Within ML-r²SCAN+rVV10, amorphous Hf16.4Zr7.9Al5.1Si4.8O65.8 (remark: a learned potential made the glass) is found to have a formation energy of -3.5 eV/atom.

Within ML-r²SCAN, an amorphous SiO2–HfO2 dielectric stack incorporating a layer of Nb–Th–O with cation fractions of 75% Nb and 25% Th (remark: a learned potential made the glass; this method failed a lab check; the HfO2 is largely crystalline) is found to have a threshold shift of -0.20 V.

BiP in P-3m1 was studied in ML-r²SCAN, from the Fermi surface, where its mean plasma frequency equals 1.9 eV.

Ga2TiO5 in Pnma was studied in ML-HSE, where its static dielectric constant equals 24.

Within ML-r²SCAN, amorphous Al26.4Si8.4Sc3.4O61.7 (remark: a learned potential made the glass) is found to have a static dielectric constant of 8.

Within ML-r²SCAN, MgMo2O7 in P21 (remark: without LO-TO splitting) is found to have a highest zone-center phonon of 1016 cm⁻¹.

Mg3Be3CrGe2Te12S in P-1 was studied in ML-r²SCAN+rVV10, where its bulk modulus equals 32 GPa.

Within ML-r²SCAN+rVV10, a (11-20) slab of Zn2TeS in R3m is found to have an ionization energy of 5.4 eV.

Within ML-r²SCAN+U, SrHfSi2O7 in P21/c is found to have a formation energy of -3.5 eV per atom.

Within ML-GGA-PBEsol, NiCoCu2 in P4/mmm is found to have a phonon-limited resistivity at 300 K of 3.3 μΩ cm.

Within ML-HSE, amorphous germanium-antimony-tellurium (10 at.% Ge, 12 at.% Sb and 78 at.% Te) (remark: a learned potential made the glass) is found to have a predicted gap without tail states of 1.1 eV.

Within ML-r²SCAN, YMgInS4 in Imma is found to have a hole mass of 1.1 m_e.